# Values estimated by a neural network for materials that may not exist (not simulated directly)

Al<sub>3</sub>MoO<sub>6</sub> (space group Pna2<sub>1</sub>), (1 0 0)-oriented surface, from the bulk band edges; ML-hybrid DFT (HSE06); VBM depth below vacuum 5.94 eV